Neural-network predictions for possibly hypothetical materials (not calculations):

Formula  Symmetry  Method  Result
NiTaTe9Zr3  R-3m  ML-r2SCAN+rVV10  plasma frequency ω_p 2.1 eV
Al2Co3V  P4/mmm  ML-r²SCAN  plasma frequency ω_p 3.4 eV
Ir3Si2Zr  C2/m  ML-r²SCAN  plasma frequency ω_p 2.5 eV
AuBa4Cu2Rh  Pmm2  ML-r2SCAN+rVV10  plasma frequency ω_p 2.6 eV
IrLa2  P-3m1  ML-r2SCAN+rVV10  plasma frequency ω_p 3.6 eV
BiCu4Pd2Si  Pbcm  ML-r²SCAN  plasma frequency ω_p 5.1 eV
Ba3La13  P-6m2  ML-r²SCAN  plasma frequency ω_p 1.7 eV
Ac3MnO9Zn2  P-3m1  ML-r2SCAN+U  plasma frequency ω_p 1.4 eV
La6GaAs2  P-62m  ML-r²SCAN  plasma frequency ω_p 1.7 eV
Cs6H2Pd  P-3m1  ML-r2SCAN+rVV10, from the Fermi surface  average plasma frequency 1.9 eV
Hf12Mn3Pd6Ru10Sb  Immm  ML-r²SCAN  plasma frequency ω_p 2.6 eV
GeLa2Si  P2_1/m  ML-r²SCAN  plasma frequency ω_p 2.9 eV
FeRu4Al5  P4/m  ML-r2SCAN, from the Fermi surface  average plasma frequency 3.9 eV
AgNi4Se8  P2_1/c  ML-r²SCAN  plasma frequency ω_p 2.2 eV
Al3Ge2Mg4MoRu8  P4/nmm  ML-r²SCAN  plasma frequency ω_p 3.8 eV
In3Ir3La9Os3ReSc2  P3m1  ML-r²SCAN  plasma frequency ω_p 1.9 eV
Al5CoGa3Gd  Cmcm  ML-r²SCAN  plasma frequency ω_p 3.6 eV
Co2IrPt2Rh2  C2/m  ML-r²SCAN  plasma frequency ω_p 4.2 eV
NiRh2Ru  P-6m2  ML-r²SCAN  plasma frequency ω_p 6.1 eV
Co4Rh5  I4/mmm  ML-r²SCAN  plasma frequency ω_p 5.3 eV
BaCd2Mg9  I4_1/amd  ML-r²SCAN  plasma frequency ω_p 3.0 eV
Pt2SnZr  Pmmn  ML-r²SCAN  plasma frequency ω_p 4.0 eV
FeLi2PbS4  I-4  ML-r²SCAN  plasma frequency ω_p 0.7 eV
Mg2Sr2Pt3  I213  ML-r²SCAN  plasma frequency ω_p 3.2 eV